Surrogate-model predictions

Compound & Theory & Remark & Work per unit area to separate the interface into two free surfaces [J/m2] \\
\hline
R$\bar{3}$m PdCoO$_{2}$(01$\bar{1}$5)/P4mm PbTiO$_{3}$(100) stack & ML-estimated r²SCAN+rVV10 & this method failed a lab check: work of separation & 1.62 \\
P4132 Nb3Al2C(100) on Fm-3m HoN(100) & ML-estimated r²SCAN+rVV10 & this method failed a lab check: work of separation & 2.55 \\
Pm$\bar{3}$m YPt$_{3}$(110)/Pnma PtSi(101) stack & ML-estimated r²SCAN+rVV10 & - & 3.58 \\
I4$_{1}$/amd Mo$_{2}$N(001)/P$\bar{3}$m1 Ac$_{2}$O$_{3}$(0001) stack & ML-estimated r²SCAN+rVV10 & this method failed a lab check: work of separation & 1.34 \\
Fm-3m NdSe(100) on Pmna PdP2O6(010) & ML-estimated r²SCAN+rVV10 & this method failed a lab check: work of separation & 1.59 \\
Fm$\bar{3}$m Ag(100)/Cmcm ZrSi(010) stack & ML-estimated r²SCAN+rVV10 & - & 2.19 \\
Fm$\bar{3}$m ScSe(100)/P4/nmm LaSF(001) stack & ML-estimated r²SCAN+rVV10 & this method failed a lab check: work of separation & 1.6 \\
R$\bar{3}$m RbTmS$_{2}$(0001)/I4/mmm Ca$_{4}$As$_{2}$O(101) stack & ML-estimated r²SCAN+rVV10 & - & 0.63 \\
Pnma SnSe(100)/P3$_{1}$21 Te(10$\bar{1}$0) stack & ML-estimated r²SCAN+rVV10 & - & 0.35 \\
Pm$\bar{3}$m HoMg(110)/P$\bar{6}$m2 WC(11$\bar{2}$0) stack & ML-estimated r²SCAN+rVV10 & - & 3.37 \\
Fd$\bar{3}$m YRh$_{2}$(110)/I4/mmm TiAl$_{3}$(112) stack & ML-estimated r²SCAN+rVV10 & - & 3.88 \\
Fm-3m LuS(100) on I4/mmm Ba2ZnN2(001) & ML-estimated r²SCAN+rVV10 & this method failed a lab check: work of separation & 0.66 \\
Pm$\bar{3}$m TbMg(111)/Pnma YScO$_{3}$(110) stack & ML-estimated r²SCAN+rVV10 & this method failed a lab check: work of separation & 2 \\
Pm-3m TbHg(100) on F-43m InP(100) & ML-estimated r²SCAN+rVV10 & this method failed a lab check: work of separation & 3 \\
Pmmn CuTe(001)/Cmce Ga(001) stack & ML-estimated r²SCAN+rVV10 & - & 0.45 \\
Pnma NiSi(111)/P6$_{3}$/mmc Er(10$\bar{1}$1) stack & ML-estimated r²SCAN+rVV10 & - & 3.76 \\